Q: What does ML-HSE06 + SOC give for the In₀.₇₅Ga₀.₂₅As₀.₈₁₂₅Sb₀.₁₈₇₅–Ga₀.₁₂₅Al₀.₈₇₅Sb heterointerface, pseudomorphic on In₀.₆₂₅Al₀.₃₇₅Sb(001) (remark: this method failed a lab check)?
A: The electron barrier from the first layer into the second is 1.34 eV.

Q: What does ML-r2SCAN+rVV10 with HSE06 band edges give for R-3m PdCoO2(0001) on Fd-3m C(111), fit 2 (remark: this method failed a lab check)?
A: The electron barrier is 4.36 eV.

Task: estimate the ML-HSE06 hybrid DFT result for Si₁₄H₁₀O₂ (P1̄, No. 2).
Answer: estimated band gap 2.28 eV

Q: What does ML-r2SCAN with HSE06 band edges give for an In atom occupying a Ni lattice site (In_Ni) in NiHgS₂ (Pna2₁, No. 33) (at the allowed chemical potentials that minimize its formation energy) (remark: further charges may be stable)?
A: The formation energy with Fermi level in mid gap is 0.17 eV.

Task: estimate the ML-r2SCAN+rVV10 with HSE06 band edges result for interstitial H in HgCd2S3 (Cc) (remark: further charges may be stable).
Answer: transition level above valence band (+1/0) 1.50 eV

Task: estimate the ML-r2SCAN meta-GGA result for Ca2InBe6 (P-3m1).
Answer: bulk modulus 63 GPa

Q: What does ML-r2SCAN meta-GGA give for a dilute solid solution of tungsten in Ti (P6₃/mmc, No. 194)?
A: The heat of solution from its element is 0.75 eV.

Task: estimate the ML-r2SCAN meta-GGA result for CoGa₂Al₄LuLa₁₃ (Pc, No. 7).
Answer: formation energy -0.30 eV per atom

Q: What does ML-r2SCAN meta-GGA give for Ra₅KSe₈(112̄) (Cm, No. 8)?
A: The adsorption energy of H by r2SCAN is -0.44 eV.

Task: estimate the ML-r2SCAN meta-GGA result for FeTi₂AlCs₂O₈ (C2/m, No. 12).
Answer: formation energy -2.75 eV per atom

Q: What does ML-r2SCAN meta-GGA give for Ag₄PtPd₃(110) (Immm, No. 71)?
A: The work function is 4.80 eV.

Q: What does ML-r2SCAN meta-GGA give for BiSbSO₆ (P3̄1c, No. 163)?
A: The formation energy is -1.21 eV per atom.

Q: What does ML-r2SCAN+rVV10 give for NiV₂O₂S₄ (P4/nmm, No. 129) (remark: without LO-TO splitting)?
A: The highest zone-center phonon is 780 cm⁻¹.

Q: What does ML-r2SCAN meta-GGA give for ordered K₀.₅Rb₀.₅NbB₂O₆ (Pmn2₁, No. 31)?
A: The hole mass is 5.4 m_e.

Task: estimate the ML-r2SCAN meta-GGA result for PdLaLi(001) (P4/nmm, No. 129).
Answer: work function 2.61 eV

Task: estimate the ML-r2SCAN+rVV10 result for GaSnBi2 (I-42d).
Answer: estimated band gap 0.00 eV

Task: estimate the ML-r2SCAN meta-GGA result for CoV₂Sn (Pmma, No. 51).
Answer: formation energy -0.06 eV per atom

Task: estimate the ML-r2SCAN meta-GGA result for Si₀.₇₆Mg₀.₁₆Ti₀.₀₈O₁.₈₄ glass (remark: a learned potential made the glass).
Answer: formation energy -2.92 eV/atom

Task: estimate the ML-DD-r2SCANH with spin-orbit coupling result for SnAs₄Se₈ (F4̄3m, No. 216).
Answer: estimated band gap 0.83 eV

Task: estimate the ML-r2SCAN meta-GGA result for GeYS₂ (P2₁/m, No. 11).
Answer: bulk modulus 56 GPa

Q: What does ML-r2SCAN meta-GGA give for AgPd₄Te (Cmc2₁, No. 36)?
A: The plasma frequency is 3.45 eV.

Task: estimate the ML-HSE06 hybrid DFT result for Cu₂Ta₂SiTe₄S₄ (P4̄2m, No. 111).
Answer: estimated band gap 1.23 eV

Q: What does ML-r2SCAN meta-GGA give for Sr₁₀P₆O₂₄Se (P3̄, No. 147)?
A: The mean linear thermal expansion at 300 K is 11.9 ppm/K.

Q: What does ML-r2SCAN meta-GGA give for the CoOs–amorphous ZrO₂ interface (remark: a learned potential made the glass; this method failed a lab check)?
A: The effective work function is 4.53 eV.

Q: What does ML-r2SCAN+rVV10 give for ThCuKSe₂S(334) (Cmcm, No. 63)?
A: The surface energy is 0.56 J/m².

Task: estimate the ML-HSE06 hybrid DFT result for the (001) surface of C10H12Br10S8 (P-1) (from the bulk band edges).
Answer: ionization energy 5.73 eV

Task: estimate the ML-r2SCAN meta-GGA result for Mg₃N₂ (Ia3̄, No. 206) (remark: without LO-TO splitting).
Answer: highest zone-center phonon 624 cm⁻¹

Q: What does ML-r2SCAN meta-GGA give for amorphous As71Al29 oxynitride with 30% N (remark: a learned potential made the glass)?
A: The estimated gap with tail states is 2.66 eV.

Q: What does ML-r2SCAN meta-GGA give for Cu₂AgSr₂ (C2/c, No. 15)?
A: The plasma frequency is 3.21 eV.

Task: estimate the ML-r2SCAN meta-GGA result for amorphous Pt41P33Ge17Mg9 oxide (remark: a learned potential made the glass).
Answer: static dielectric constant 8.6

Q: What does ML-r2SCAN+rVV10 give for the (110) surface of BaGaAlSe4 (P4/nbm) (from the bulk band edges)?
A: The ionization energy is 4.23 eV.

Task: estimate the ML-r2SCAN meta-GGA result for Al3Zn10Ir2PdAu4 (I4/mmm).
Answer: plasma frequency 5.37 eV